formula  space group  method  stiffness matrix element C13 [GPa]
YZrCr2In3Te8  C2/m  ML-r²SCAN+rVV10  25
Nd2Ho4Ge3Ir3  #11  ML-r2SCAN  67
Bi2CoGaS6  #8  ML-r²SCAN+U  22
Y10Co6Ge20Pt9Rh5  #166  ML-r2SCAN  98